# Surrogate-model predictions for materials that may not exist (not first-principles results)

Calculations on Ca2Pu7Zn8O31 (Cmmm) with ML-r2SCAN shifted to the HSE06 gap yield an estimated onset above band gap of 0.129 eV.
With ML-r2SCAN+U shifted to the HSE06 gap, we obtain for CaCr$_{2}$InGaO$_{7}$ (Fdd2, no. 43) an estimated onset above band gap of 0.554 eV.
Calculations on CaBi$_{2}$S$_{4}$ (Cmcm, no. 63) with ML-r2SCAN+rVV10 shifted to the HSE06 gap yield an estimated onset above band gap of 0.254 eV.
Calculations on C$_{18}$H$_{18}$O$_{5}$ (C2, no. 5) with ML-r2SCAN+rVV10 shifted to the HSE06 gap yield an estimated onset above band gap of 0.042 eV.
Calculations on MgNb(BO3)2 (P-1) with ML-r2SCAN shifted to the HSE06 gap yield an estimated onset above band gap of 0.067 eV.
With ML-r2SCAN+U+rVV10 shifted to the HSE06 gap, we obtain for SnGe$_{2}$F$_{6}$ (C2/c, no. 15) an estimated onset above band gap of 0.153 eV.
Calculations on Sr3Fe2O5Se (P4/mmm) with ML-r2SCAN shifted to the HSE06 gap yield an estimated onset above band gap of 0.168 eV.
Calculations on Cs$_{2}$NaVFeF$_{9}$ (P1, no. 1) with ML-r2SCAN+U+rVV10 shifted to the HSE06 gap yield an estimated onset above band gap of 1.689 eV.
With ML-r2SCAN+rVV10 shifted to the HSE06 gap, we obtain for C$_{11}$H$_{7}$CuN$_{4}$O (P$\bar{1}$, no. 2) an estimated onset above band gap of 0.059 eV.
With ML-r2SCAN shifted to the HSE06 gap, we obtain for Na$_{2}$LaYSe$_{4}$ (P2/m, no. 10) an estimated onset above band gap of 0.582 eV.
Calculations on Li$_{2}$CaGeO$_{4}$ (Pc, no. 7) with ML-r2SCAN shifted to the HSE06 gap yield an estimated onset above band gap of 0.147 eV.
With ML-r2SCAN+rVV10 shifted to the HSE06 gap, we obtain for NaLiMgPo$_{2}$ (I$\bar{4}$m2, no. 119) an estimated onset above band gap of 0.082 eV.
Calculations on C$_{7}$F$_{7}$La$_{3}$O$_{2}$ (Pc, no. 7) with ML-r2SCAN+rVV10 shifted to the HSE06 gap yield an estimated onset above band gap of 0.094 eV.
With ML-r2SCAN+rVV10 shifted to the HSE06 gap, we obtain for CH$_{8}$N$_{3}$O$_{4}$PSe (C2/c, no. 15) an estimated onset above band gap of 0.096 eV.
Calculations on MnMg2SrH8 (P-3m1, trigonal) with ML-r2SCAN shifted to the HSE06 gap yield an estimated onset above band gap of 0.468 eV.
Calculations on ScAs$_{3}$S$_{6}$ (P2$_{1}$/m, no. 11) with ML-r2SCAN+rVV10 shifted to the HSE06 gap yield an estimated onset above band gap of 0.342 eV.